These calculated values have been blurred a little, so none is exact

| formula | space group | system | method | remark | result |
|---|---|---|---|---|---|
| 4H-SiC | - | Al–C defect pair (Al(Si)–C(i)) | approximate HSE06 | - | transition level above valence band (+1/0) 0.72 eV |
| monoclinic HfO2 | No. 14 | F–Mg defect pair (F(O)–Mg(Hf)) | approximate HSE06 | the host may rearrange around F_O–Mg_Hf(+1) | transition level above valence band (+1/-1) 1.16 eV |